Machine-learning estimates, not calculations

Calculations on GaP(111)A/ZrMo$_2$O$_8$(20-1) with ML-estimated r2SCAN+rVV10 yield an interfacial work of separation of 1.07 J m-2.
With ML-estimated r2SCAN+rVV10, we obtain for the Y(0001)–monazite-structured LaPO$_4$(001) interface (remark: this method failed a lab check: a work of adhesion's change between two substrates) an interfacial work of separation of 1.42 J m-2.
With ML-estimated r2SCAN+rVV10, we obtain for Pm-3m FeNi3(100) on Im-3m Nb(100) an interfacial work of separation of 4.62 J m-2.
Calculations on P63/mmc Ti(0001) on R-3m NaInSe2(10-11) with ML-estimated r2SCAN+rVV10 (remark: this method failed a lab check: work of separation) yield an interfacial work of separation of 2.38 J m-2.
With ML-estimated r2SCAN+rVV10, we obtain for Pm-3m TiRe(110) on Pm-3m VRh3(110) an interfacial work of separation of 5.05 J m-2.
Calculations on NaCl(110)/GaAs(110) with ML-estimated r2SCAN+rVV10 yield an interfacial work of separation of 0.65 J m-2.
Calculations on PtSb(10-11)/Mo(100) with ML-estimated r2SCAN+rVV10 yield an interfacial work of separation of 3.94 J m-2.
With ML-estimated r2SCAN+rVV10, we obtain for Ag(100)/CoAl(111) an interfacial work of separation of 2.65 J m-2.